Predictions of a model fitted to DFT for possibly hypothetical materials

amorphous SiO2/HfO2 with an oxide layer of 50% Ca and 50% Ta; ML-r2SCAN (remark: a learned potential made the glass; this method failed a lab check; the HfO2 is largely crystalline); V_t shift: -0.472 V
amorphous SiO2/HfO2 with an oxide layer of 75% Nd and 25% Mg; ML-r2SCAN (remark: a learned potential made the glass; this method failed a lab check; the HfO2 is largely crystalline); V_t shift: -0.543 V
amorphous SiO2/HfO2 with an oxide layer of 75% Tl and 25% W; ML-r2SCAN (remark: a learned potential made the glass; this method failed a lab check; the HfO2 is largely crystalline); V_t shift: -0.984 V
amorphous SiO2/HfO2 with an oxide layer of 50% Lu and 50% Tl; ML-r2SCAN (remark: a learned potential made the glass; this method failed a lab check; the HfO2 is largely crystalline); V_t shift: -0.742 V
a-SiO2/(U,Be)O_x/a-HfO2 (U:Be = 75:25 in the interlayer); ML-r2SCAN (remark: a learned potential made the glass; this method failed a lab check; the HfO2 is largely crystalline); V_t shift: -0.142 V
amorphous SiO2/HfO2 with an oxide layer of 50% Li and 50% Sc, at 10.9×10¹⁴ cations/cm²; ML-r2SCAN (remark: a learned potential made the glass; this method failed a lab check; the HfO2 is largely crystalline); V_t shift: -0.590 V
a-SiO2/(Cs,Ba)O_x/a-HfO2 (Cs:Ba = 50:50 in the interlayer); ML-r2SCAN (remark: a learned potential made the glass; this method failed a lab check; the HfO2 is largely crystalline); V_t shift: -1.857 V
a-SiO2/(Ho,Sc)O_x/a-HfO2 (Ho:Sc = 75:25 in the interlayer); ML-r2SCAN (remark: a learned potential made the glass; this method failed a lab check; the HfO2 is largely crystalline); V_t shift: -0.303 V
a-SiO2/(Tb,La)O_x/a-HfO2 (Tb:La = 75:25 in the interlayer); ML-r2SCAN (remark: a learned potential made the glass; this method failed a lab check; the HfO2 is largely crystalline); V_t shift: -0.477 V
a-SiO2/(V,Dy)O_x/a-HfO2 (V:Dy = 75:25 in the interlayer); ML-r2SCAN (remark: a learned potential made the glass; this method failed a lab check; the HfO2 is largely crystalline); V_t shift: -0.215 V
a-SiO2/(Ce,Ca)O_x/a-HfO2 (Ce:Ca = 75:25 in the interlayer); ML-r2SCAN (remark: a learned potential made the glass; this method failed a lab check; the HfO2 is largely crystalline); V_t shift: -0.546 V
stack with In oxide between amorphous SiO2 and amorphous HfO2; ML-r2SCAN (remark: a learned potential made the glass; this method failed a lab check; the HfO2 is largely crystalline); V_t shift: -0.168 V